K3SiF7 (space group #127) (room temperature) — ML-estimated lattice constant: 0.79 nm

The ML-estimated lattice constant a of Zr5BCu3 (#193) has a value of 8.47 angstroms.

NAs [#160] — ML-estimated lattice parameter: 4.028 Å